At the ML-r²SCAN+rVV10 level, the Sr$_3$P$_4$(100)/body-centered cubic W(110) interface (remark: this method failed a lab check) shows a work of interfacial separation of 2.66 J/m^2. According to ML-r²SCAN+rVV10, the Y$_2$BiO$_2$(001)/SrSnO$_3$(010) interface (remark: this method failed a lab check) has a work of interfacial separation of 3.30 J/m^2. At the ML-r²SCAN+rVV10 level, Im-3 IrP3(100) on R-3c Al2O3(0001), fit 2 (remark: this method failed a lab check) shows a work of interfacial separation of 0.82 J/m^2. At the ML-r²SCAN+rVV10 level, the Sb$_2$Se$_3$(100)/TiO$_2$(100) [P4$_2$/mnm] interface, lattice match 3 (remark: this method failed a lab check) shows a work of interfacial separation of 0.24 J/m^2. At the ML-r²SCAN+rVV10 level, the AuSn(0001)/BP(110) interface (remark: this method failed a lab check) shows a work of interfacial separation of 1.59 J/m^2. At the ML-r²SCAN+rVV10 level, the ThRh$_3$(110)/ThN(100) interface (remark: this method failed a lab check) shows a work of interfacial separation of 3.84 J/m^2. According to ML-r²SCAN+rVV10, the Ag$_2$ZnSnS$_4$(001)/NiMnSb(110) interface (remark: this method failed a lab check) has a work of interfacial separation of 1.06 J/m^2. According to ML-r²SCAN+rVV10, the ThTe(110)/AgYTe$_2$(100) interface (remark: this method failed a lab check) has a work of interfacial separation of 0.99 J/m^2. According to ML-r²SCAN+rVV10, the BaF$_2$(110)/TiB$_2$(10-11) interface (remark: this method failed a lab check) has a work of interfacial separation of 0.68 J/m^2. At the ML-r²SCAN+rVV10 level, the InGaP$_2$(100) [zincblende (110)]/NbAu$_2$(10-10) interface (remark: this method failed a lab check) shows a work of interfacial separation of 2.91 J/m^2. At the ML-r²SCAN+rVV10 level, the cubic C(110)/V$_2$O$_5$(001) interface (remark: this method failed a lab check) shows a work of interfacial separation of 0.86 J/m^2. At the ML-r²SCAN+rVV10 level, the AgCl(100)/trigonal SiO$_2$(10-11) interface, lattice match 2 (remark: this method failed a lab check) shows a work of interfacial separation of 1.32 J/m^2. According to ML-r²SCAN+rVV10, the NdSe(100)/Ca$_2$Si(100) interface (remark: this method failed a lab check) has a work of interfacial separation of 0.78 J/m^2. At the ML-r²SCAN+rVV10 level, the Ni$_3$P(110)/cubic GaN(110) interface (remark: this method failed a lab check) shows a work of interfacial separation of 1.95 J/m^2. According to ML-r²SCAN+rVV10, the ErAs(100)/Hf$_3$Ge$_2$(100) interface (remark: this method failed a lab check) has a work of interfacial separation of 1.90 J/m^2. At the ML-r²SCAN+rVV10 level, Im-3m V(100) on Im-3m Fe(100) (remark: this method failed a lab check) shows a work of interfacial separation of 5.80 J/m^2. According to ML-r²SCAN+rVV10, P42/mnm TiO2(100) on P21/c MoO2(010), fit 4 (remark: this method failed a lab check) has a work of interfacial separation of 2.24 J/m^2. According to ML-r²SCAN+rVV10, the Sb$_2$Te(0001)/Ge(110) interface (remark: this method failed a lab check) has a work of interfacial separation of 0.79 J/m^2. According to ML-r²SCAN+rVV10, the PtCoO$_2$(01-12)/Ca$_3$PN(100) interface, lattice match 3 (remark: this method failed a lab check) has a work of interfacial separation of 1.80 J/m^2. According to ML-r²SCAN+rVV10, Fm-3m CaO(100) on I4/mmm La2O2Te(101) (remark: this method failed a lab check) has a work of interfacial separation of 0.71 J/m^2. According to ML-r²SCAN+rVV10, the TiAl$_3$(112)/AgScSe$_2$(10-12) interface (remark: this method failed a lab check) has a work of interfacial separation of 1.43 J/m^2. At the ML-r²SCAN+rVV10 level, Fm-3m CeO2(110) on Pnma Ca2Ge(001) (remark: this method failed a lab check) shows a work of interfacial separation of 1.95 J/m^2. At the ML-r²SCAN+rVV10 level, the Cu(111)/SrMnO$_3$(111) interface (remark: this method failed a lab check) shows a work of interfacial separation of 1.85 J/m^2. According to ML-r²SCAN+rVV10, P6/mmm NbAu2(10-11) on I-4 Cu2ZnSnS4(001) (remark: this method failed a lab check) has a work of interfacial separation of 1.93 J/m^2.